Machine-learning estimates for known or invented materials (not calculations):

Within ML-HSE06, Cl on O's site in Sr5ZnSO8 [P-3m1] (remark: further charges may be stable) is found to have a transition level above valence band (0/-1) of 2.6 eV.

Ag3 Mo1 S28 Se2 Ta14 [Imm2] was studied in ML-r2SCAN+rVV10, where its shear modulus equals 30 GPa.

crystalline TaZr on amorphous Al2O3 was studied in ML-r2SCAN (remark: a learned potential made the glass; this method failed a lab check), where its effective work function equals 3.7 eV.

Within ML-r2SCAN, La solute in Al at 750 K is found to have a free energy of segregation to grain boundaries of -1.8 eV.

Within an ML model of a learned potential, a-Ni<sub>73</sub>Si<sub>16</sub>S<sub>11</sub> is found to have a density of 4.3 g/cm³.

Within ML-r2SCAN+rVV10 with HSE06 band edges, a C-on-As substitution in As1 Ba1 Li1 [P-6m2] (remark: further charges may be stable) is found to have a transition level above valence band (0/-1) of 0.9 eV.

Br6 Cs2 Hg1 Rh1 [I4/mmm] was studied in ML-r2SCAN+rVV10, where its bulk modulus equals 24 GPa.

Within ML-HSE06, Ba1 Pb1 Ra1 Sr1 Te4(1 0 0) [Pmma] (from the bulk band edges) is found to have an ionization energy of 4.8 eV.

a-(MgO)<sub>0.747</sub>(Al<sub>2</sub>O<sub>3</sub>)<sub>0.149</sub>(SiO<sub>2</sub>)<sub>0.103</sub> was studied in an ML model of a learned potential, where its density equals 2.9 g/cm³.

Within ML-HSE06, I7 In3 Se1 [P3m1] is found to have an estimated band gap of 2.2 eV.

Within ML-r2SCAN, an Y<sub>3</sub>Os gate electrode on a-HfO<sub>2</sub> (remark: a learned potential made the glass) is found to have a unrelaxed work of separation of 3.3 J/m².

monolayer BiOBr on 1T-TaS2 was studied in ML-r2SCAN+rVV10, where its unrelaxed work of separation equals 0.2 J/m².

Br on Se's site in YSc3Se6 [P21/m] was studied in ML-r2SCAN with HSE06 band edges (remark: further charges may be stable), where its transition level above valence band (+1/0) equals 1.1 eV.

Within ML-r2SCAN, an amorphous SiO<sub>2</sub>/HfO<sub>2</sub> stack with an oxide layer whose cations are 50% scandium and 50% tantalum (remark: a learned potential made the glass; this method failed a lab check; the HfO2 is largely crystalline) is found to have a threshold shift of -0.09 V.

Within ML-r2SCAN+rVV10, a neutral vacant O site in As1 O3 Sc4 [P-6m2] (μ_O at the O-rich limit) is found to have a formation energy of 6.3 eV.

Within ML-HSE06, a F-on-Se substitution in Ga1 Se2 [P1] (remark: further charges may be stable) is found to have a transition level above valence band (+1/0) of 0.6 eV.

the Nb(110)/KBr(110) interface was studied in ML-r2SCAN+rVV10 with HSE06 band edges, where its electron barrier equals 1.3 eV.

Al1 C1 Cl4 Cu1 Sb1(1 0 0) [Fdd2] (from the bulk band edges) was studied in ML-HSE06, where its ionization energy equals 6.9 eV.

GaAs/InGaAs (In content 6.25%), (001) orientation, at the in-plane lattice constant of InP was studied in ML-HSE06 with spin–orbit coupling (remark: this method failed a lab check), where its hole barrier from the first layer into the second equals 0.0 eV.

Within ML-r2SCAN+rVV10 with HSE06 band edges, monolayer MoSSe (Se side down) on PtTe (remark: this method failed a lab check) is found to have an electron barrier of 1.2 eV.

AlPSb (Sb content 93.75%)/InAs<sub>0.5625</sub>P<sub>0.1875</sub>Sb<sub>0.25</sub>, (110) orientation, at the in-plane lattice constant of GaSb was studied in ML-HSE06 with spin–orbit coupling (remark: this method failed a lab check), where its electron barrier from the first layer into the second equals -1.2 eV.

Within ML-r2SCAN, Au1 Y1 Zn1 Zr1 [F-43m] is found to have a bulk modulus of 101 GPa.

Ru6 Ta1 V3 [P2<sub>1</sub>/m] was studied in ML-r2SCAN, where its formation energy equals -0.3 eV per atom.

Cu5Au4Ga [P-1] was studied in ML-r2SCAN, where its plasma frequency equals 7.2 eV.